Estimates from a network trained on simulations:

We ran ML-r²SCAN on Sr6RhGa2 in #189 and found that its states at Fermi level is 0.546 per eV per atom.